These calculated values have been blurred a little, so none is exact

## monoclinic HfO2 (P21/c), N on O's site next to a vacancy of O
approximate HSE06 results
-1/-2 level, VBM-referenced: 5.17 eV